Estimates, from a fitted model

For each compound: ML-estimated high-frequency dielectric constant; ML-estimated Young's modulus E [GPa]; ML-estimated melting temperature [K]; ML-estimated atomic volume [Å³]
Si3P4 | 10.6, 110, 1386, 19.05
HgCr2Se0.25S3.75 [Fd-3m] | 8.4, 79, 1459, 19.25
Sr2Mg2Fe13BiO25 | 5.2, 160, 1587, 11.53
Mg0.21Nb1.79Pb1.83S6.39 | 10.3, 55, 1247, 22.2
LuBZnO4 | 3.26, 160, 1810, 11.19
TlSiLu3O7 [Pna2_1] | 3.82, 150, 1881, 13.54
Rb0.95K0.05Br | 2.32, 17, 930, 40.7
CeZr2O6 [C2/m] | 4.83, 200, 2272, 12.66
CaAs2PtO8 [C2/c] | 3.85, 100, 1236, 12.84
NaAs2N5 | 3.75, 61, 698, 14.14
K2AlH5 | 2.90, 35, 802, 14.89
Ca0.3Sr0.7Cl2 | 2.84, 37, 1035, 27.5
In0.11Ga0.89P | 9.1, 130, 1505, 20.9
Rb3C2Br11 | 3.18, 12, 556, 32.8
ZnGeO3 | 3.76, 180, 1595, 10.09
SrGa2Fe2Se7 | 6.9, 48, 1195, 24.6
P2Hg3 | 14.7, 42, 666, 23.5
PrScO2S | 5.1, 160, 2216, 16.22
TaCl4.95Br0.05 | 3.75, 17, 474, 27.0
NaInCr4O8 | 4.37, 180, 2130, 10.72
Er3Cr2CdGaS10 | 7.1, 90, 1540, 20.3
Cs4Hg3Cl10 | 3.16, 21, 641, 32.8
PtS4Tb2 | 8.5, 100, 1842, 20.5
Nd2Si3SO10 | 3.02, 120, 1579, 13.16